Surrogate-model predictions

surrogate r2SCAN+rVV10 gives β-PbF2(111) covered by cubic RhSi(111) (remark: this method failed a lab check: work of separation) a work of separation of 0.8 J/m². surrogate r2SCAN+rVV10 gives P63/mmc Ru(0001) on P63mc KSnAs(10-10) (remark: this method failed a lab check: work of separation) a work of separation of 2 J/m². surrogate r2SCAN+rVV10 predicts that monoclinic Ga2O3(100) covered by tetragonal Hf2Si(211) (remark: this method failed a lab check: work of separation) has a work of separation of 1.6 J/m². surrogate r2SCAN+rVV10 gives Pmc21 AlGaN2(110) [wurtzite (10-10)] on 4H SiC(10-10) a work of separation of 2.8 J/m². surrogate r2SCAN+rVV10 gives Ti(0001) on HfO2(100) (polar orthorhombic hafnia structure) (remark: this method failed a lab check: a work of adhesion's change between two substrates) a work of separation of 3.1 J/m². surrogate r2SCAN+rVV10 predicts that Fm-3m Ca(110) on I-42m Zr3GeO8(101) (remark: this method failed a lab check: work of separation) has a work of separation of 2.2 J/m². surrogate r2SCAN+rVV10 gives orthorhombic CsCuO(110) covered by rhombohedral RbLuO2(0001) a work of separation of 0.5 J/m². surrogate r2SCAN+rVV10 gives orthorhombic Ba2PdF6(100) covered by cubic PbS(100) a work of separation of 0.7 J/m².